Surrogate-model predictions

{"formula": "I4/mmm NbPd3(001) on P6/mmm ScB2(0001)", "xc": "surrogate r2SCAN+rVV10", "work of separation [J/m²]": 5.72}